Machine-learning estimates, not calculations

compound & space group & system & theory & pair binding energy for Zr_Ga^+ + Na_i^+ ⇌ (Zr_Ga-Na_i)^2+ (positive means attraction) [eV] \\
\hline
β-Ga2O3 & C2/m & Zr on Ga's site next to interstitial Na & estimated HSE & -0.34 \\